Predictions of a model fitted to DFT for materials that may not exist:

AgGaSe2 (space group R3m) | ML-G0W0 with spin-orbit coupling | estimated band gap 0.48 eV
interface of SiGe (93.75% Ge) with AlAs on GaAs(001) | ML-HSE06 with spin–orbit coupling (remark: this method failed a lab check) | hole barrier from the first layer into the second 1.21 eV
Li3DyP2 (space group No. 156), (01-11)-oriented surface | ML-DFT-r2SCAN | surface energy 0.74 J/m²
I4/mmm In(101) deposited on C2/m Ga4GeO8(20-1) | ML-r²SCAN+rVV10 (remark: this method failed a lab check) | work of separation 0.45 J/m²
Ni3Ga/6H-SiC(0001) interface | ML-r²SCAN with HSE06 band edges (remark: this method failed a lab check) | electron barrier 1.19 eV
SiZnRu2 (space group No. 123), (101)-oriented surface | ML-DFT-r2SCAN | work function 4.61 eV
interface of KTaO3 with LaAl0.75In0.25O3 on SrTiO3(001) | an ML model of a dielectric-dependent hybrid with spin–orbit coupling (remark: this method failed a lab check) | electron barrier from the first layer into the second 2.67 eV
HoP5 (space group P21/m) | ML-DFT-r2SCAN (remark: 4f levels left out) | estimated band gap 0.32 eV
bilayer NbNiTe2 | ML-r²SCAN+rVV10 (remark: this method failed a lab check) | work of separation 0.374 J/m²
AlAs0.4375Sb0.5625/In0.5625Ga0.4375As0.8125P0.1875 on AlAs0.25Sb0.75(001) | ML-HSE06 with spin–orbit coupling (remark: this method failed a lab check) | hole barrier from the first layer into the second -0.06 eV
Sr5Ag (space group No. 12) | ML-r²SCAN+rVV10 | bulk modulus 14.3 GPa
NaNbO2 (space group No. 194) | ML-r²SCANh | electronic permittivity 7.30